A fitted model's guesses (not simulated directly):

1. cobalt(0001)/ML titanium trisulfide junction: ML-r2SCAN+rVV10 work of separation without relaxation 2.47 J/m²
2. trigonal K3Sc(PO4)2 (P-3m1, trigonal): ML-DFT-r2SCAN static dielectric constant κ 11.0
3. crystalline CoRe on amorphous HfO2: ML-DFT-r2SCAN (remark: a learned potential made the glass) ideal work of separation with unrelaxed surfaces 2.32 J/m²
4. trigonal CaTiTeO6 (P312, trigonal), Nd-for-Ca substitution, in the growth that favours it most: ML-r2SCAN with HSE06 band edges (remark: further charges may be stable) defect formation energy with E_F halfway between the VBM and CBM -0.69 eV
5. orthorhombic La3S4Br (Pnma, orthorhombic): ML-r2SCAN+rVV10 (remark: without LO-TO splitting) highest phonon wavenumber at q = 0 (without LO–TO splitting) 319 1/cm
6. amorphous SiO2/HfO2 gate stack with 75% Lu–25% Ca oxide dipole layer: ML-DFT-r2SCAN (remark: a learned potential made the glass; this method failed a lab check; the HfO2 is largely crystalline) change in threshold voltage -0.420 V
7. Ta3Ba/amorphous alumina, with 4.5 interfacial O atoms per nm²: ML-DFT-r2SCAN (remark: a learned potential made the glass; this method failed a lab check) metal gate effective work function 3.12 eV
8. cubic KTlGe2Te3 (P213, cubic): ML-r2SCAN+rVV10 estimated band gap 1.37 eV
9. Cu2C6N5H4I (Cc): ML-r2SCAN+rVV10 estimated band gap 1.22 eV
10. Fm-3m LiH(100) on Pm-3m RbAu(110): ML-r2SCAN+rVV10 with HSE06 band edges valence band offset ΔE_v (positive if lower in RbAu) -1.66 eV
11. hexagonal CaZnSi (P63/mmc, hexagonal): ML-DFT-r2SCAN ρ(300 K) 73 μΩ cm
12. titanium(11-20)/ML platinum disulfide junction: ML-r2SCAN+rVV10 work of separation without relaxation 6.97 J/m²
13. trigonal AuAlN2 (P3m1, trigonal): ML-DFT-r2SCAN static dielectric constant κ 13.0
14. orthorhombic Ag2MnSiS4 (Pmn21, orthorhombic), (0 1 2) surface: ML-r2SCAN+rVV10 E_surf 0.45 J/m²
15. orthorhombic Ba3BeSiS6 (Pmn21, orthorhombic), temperature: 300: ML-DFT-r2SCAN lattice contribution to the thermal conductivity at 300 K (directional average, single isotope per element, r2SCAN + BTE) 1.59 W/m-K
16. Rh2Sn on Si(111): ML-DFT-r2SCAN interfacial energy σ -0.92 J/m²
17. orthorhombic Sc10Ti4Nb6C15 (Imm2, orthorhombic): ML-DFT-PBEsol bulk modulus K 169 GPa
18. bilayer FeBr3: ML-r2SCAN+rVV10 (remark: this method failed a lab check) work of separation 0.202 J/m²
19. Nb4O5(100) (P42/nmc) on a gold(111) (Fm-3m) substrate: ML-r2SCAN+rVV10 (remark: this method failed a lab check) work of separation 2.92 J/m²
20. monoclinic Pb4Lu2O7 (P21, monoclinic): ML-DD-RSH-CAM with spin-orbit coupling estimated band gap 3.65 eV
21. monoclinic C13H8PtN7S (P21/m, monoclinic): ML-DFT-HSE06 estimated band gap 1.61 eV
22. Cs2NaCeBr6 double perovskite: ML-r2SCAN+U+rVV10 CBM effective mass 38 mₑ
23. aluminum fluoride (01-12) (R-3c)/Bi2Al4O9(010) (Pbam) interface: ML-r2SCAN+rVV10 with HSE06 band edges valence band offset ΔE_v (positive if lower in Bi2Al4O9) -5.14 eV
24. amorphous Y20.5Si17.4O55.3N6.8: ML-DFT-HSE06 (remark: a learned potential made the glass) estimated E_gap (incl. tail states) 4.84 eV